amorphous Nb79B21 oxide | ML-r2SCAN+rVV10 (remark: a learned potential made the glass) | elastic modulus 61 GPa